Within ML-DFT-HSE06, a monoclinic Sr3Si4Sb6(011) slab (space group P2_1/m, #11) (from the bulk band edges) is found to have an ionization potential of 4.07 eV.
the N-terminated Ta2N (11−21)/Hf (0001) interface was studied in ML-r2SCAN+rVV10 (remark: this method failed a lab check), where its work of separation equals 4.34 J/m².
Within ML-r2SCAN+rVV10 with HSE06 band edges, the Sb2O3 (100)/W (110) interface is found to have an electron barrier of 1.22 eV.
Within ML-r2SCAN with HSE06 band edges, a PtTe2/AlGaAs2 (001) Schottky junction (remark: this method failed a lab check) is found to have an electron barrier of 1.10 eV.
Within ML-r2SCAN with hybrid band edges, the a-Sc0.9N0.1O1.6/InGaAs2 interface (remark: a learned potential made the glass; this method failed a lab check) is found to have an electron barrier of 2.69 eV.
Within ML-r2SCAN+rVV10 with HSE06 band edges, Aea2 Si2CN4(100) on P-3m1 MgI2(0001) is found to have a valence offset (film less substrate) of -0.59 eV.
Within ML-DFT-r2SCAN, triclinic SrVCo2AsO8 (space group P-1, #2) is found to have a mean electron mass of 12.3 electron masses.
cubic K3AsS4 (space group I-43m, #217) was studied in ML-r2SCAN+rVV10, where its bulk modulus equals 21.5 GPa.
tetragonal Ca15Ho3Co3Hg6Pt4 (space group P4/mmm, #123) was studied in ML-DFT-r2SCAN (remark: 4f levels left out), where its predicted band gap equals 0.00 eV.
orthorhombic ordered Ta0.5Nb0.5VO5 (space group Pnma, #62) was studied in ML-r2SCAN+U+rVV10, where its shear modulus equals 41.3 GPa.
Mg14Te7Pt6S42 (space group Pmm2) was studied in ML-r2SCAN+U+rVV10, where its bulk modulus equals 49.9 GPa.
Within ML-r2SCAN+rVV10 with HSE06 band edges, a selenium antisite on the germanium site in trigonal Ge3TeSe2 (space group P3m1, #156) (growth conditions giving the lowest defect formation energy) (remark: further charges may be stable) is found to have a formation energy with Fermi level in mid gap of 1.01 eV.